Estimates, from a fitted model

# ML-estimated band gap [eV]; ML-estimated thermal conductivity κ [W/(m K)]; ML-estimated bulk modulus B [GPa]; ML-estimated volume per atom [Å³]; ML-estimated Debye temperature [kelvins]
Cs2AgBiBr3.9I2.1: 2.19, 0.307, 21.5, 38.5, 128
Mg0.44Mn0.56SiN2: 3.69, 11.0, 183, 10.76, 756
Cr0.3Ga0.7CuO2 (No. 166): 2.72, 3.92, 177, 11.17, 457
CuAl0.8Ga0.2O2: 3.20, 5.5, 189, 10.41, 576
V4Mg9Br2O18: 3.25, 3.36, 93, 12.51, 536
Zn2.97Be0.03Sb2: 0.60, 1.90, 52, 23.9, 211
Tl4V2S11: 1.52, 0.76, 23.9, 24.8, 165
CuIn3O5: 2.13, 8.3, 166, 12.96, 386
FeTi2S10Nb2: 0.62, 2.40, 53, 18.79, 330
NaIn0.9Fe0.1S2: 2.24, 1.44, 47.2, 21.4, 281
K6Nd2Zr2Ti3O16: 4.02, 1.77, 85, 15.38, 424
AgIn3K2S6 (No. 15): 2.29, 1.04, 31.8, 26.5, 207
Mo1.9Cr0.1SBr2 (Cmcm): 1.27, 1.60, 27.1, 23.8, 177
Ba2NdTaO6: 4.36, 1.98, 139, 15.78, 355
LiGe0.6Si0.4Se2: 2.02, 1.37, 32.1, 22.2, 234
FeZnMgSmO5: 2.17, 3.93, 149, 11.41, 489